Machine-learning estimates, not calculations

Compound, Theory, Remark, Result
tetragonal V8N(100)/orthorhombic perovskite BaPbO3(001), estimated r2SCAN+rVV10, this method failed a lab check: work of separation, work per unit area to separate the interface into two free surfaces 5.31 J/m^2
hexagonal WSe2(0001)/rhombohedral RbErS2(0001), estimated r2SCAN+rVV10, -, work per unit area to separate the interface into two free surfaces 0.24 J/m^2
hexagonal MgB2(10-11)/rutile-type RuO2(101), estimated r2SCAN+rVV10, -, work per unit area to separate the interface into two free surfaces 3.58 J/m^2
cubic SiC2N4(110)/zircon-type ZrSiO4(100), estimated r2SCAN+rVV10, -, work per unit area to separate the interface into two free surfaces 0.49 J/m^2
tetragonal HfH2(101)/t-ZrO2(001), estimated r2SCAN+rVV10, this method failed a lab check: work of separation, work per unit area to separate the interface into two free surfaces 1.75 J/m^2
cubic ScB12(100)/chalcopyrite CaGeN2(001), estimated r2SCAN+rVV10, this method failed a lab check: work of separation, work per unit area to separate the interface into two free surfaces 3.6 J/m^2
Sc(0001)/In2O3(01−12) (corundum structure), estimated r2SCAN+rVV10, this method failed a lab check: a work of adhesion's change between two substrates, reversible work per unit area to separate the interface into two free surfaces 5.57 J/m^2
CuPd(110)/VC(001) (rock salt structure), estimated r2SCAN+rVV10, "this method has passed no lab check, and failed one on pairs that react", reversible work per unit area to separate the interface into two free surfaces 2.68 J/m^2
FeB-type ZrGe(001)/hexagonal CdS(10-10), estimated r2SCAN+rVV10, this method failed a lab check: work of separation, work per unit area to separate the interface into two free surfaces 1.1 J/m^2
α-Co2Si(001)/cubic ZnTe(110), estimated r2SCAN+rVV10, this method failed a lab check: work of separation, work per unit area to separate the interface into two free surfaces 1.67 J/m^2
monoclinic ZrSe3(001)/vacancy-ordered double perovskite Cs2ZrCl6(110), estimated r2SCAN+rVV10, -, work per unit area to separate the interface into two free surfaces 0.19 J/m^2
body-centered cubic Li(110)/tetragonal La2O2Te(101), estimated r2SCAN+rVV10, this method failed a lab check: work of separation, work per unit area to separate the interface into two free surfaces 0.79 J/m^2
B2 TbZn(110)/cubic LaSb(100), estimated r2SCAN+rVV10, -, work per unit area to separate the interface into two free surfaces 1.48 J/m^2
B2 ThTe(110)/CuAu-I-type MnPt(101), estimated r2SCAN+rVV10, -, work per unit area to separate the interface into two free surfaces 2.46 J/m^2
cubic SrZrO3(100)/cubic LaP(100), estimated r2SCAN+rVV10, -, work per unit area to separate the interface into two free surfaces 1.74 J/m^2
tetragonal Sr2TiO4(001)/monoclinic As2Te3(001), estimated r2SCAN+rVV10, -, work per unit area to separate the interface into two free surfaces 0.49 J/m^2
cubic TiIr3(100)/rhombohedral PdCoO2(0001), estimated r2SCAN+rVV10, -, work per unit area to separate the interface into two free surfaces 5.64 J/m^2
bcc Cr(100)/cubic ZrOS(100), estimated r2SCAN+rVV10, this method failed a lab check: work of separation, work per unit area to separate the interface into two free surfaces 2.12 J/m^2
hexagonal Ta3AlC2(0001)/monoclinic Te2O5(100), estimated r2SCAN+rVV10, this method failed a lab check: work of separation, work per unit area to separate the interface into two free surfaces 4.26 J/m^2
K(110) on ReB2(11−20) (rhenium diboride structure), estimated r2SCAN+rVV10, "this method has passed no lab check, and failed one on pairs that react", reversible work per unit area to separate the interface into two free surfaces 1.44 J/m^2
4H SiC(0001)B/trigonal SrMg2N2(0001), estimated r2SCAN+rVV10, -, work per unit area to separate the interface into two free surfaces 2.76 J/m^2
B1 LiH(100)/SnSe(111) [Cmcm], estimated r2SCAN+rVV10, -, work per unit area to separate the interface into two free surfaces 0.39 J/m^2
Fm-3m ZrO2(110) on Pnma LaYO3(001), estimated r2SCAN+rVV10, -, work per unit area to separate the interface into two free surfaces 2.45 J/m^2
P4/mmm TiAlN2(001) [rock salt (100)] on P-3m1 Ti2O(0001), estimated r2SCAN+rVV10, -, work per unit area to separate the interface into two free surfaces 3.47 J/m^2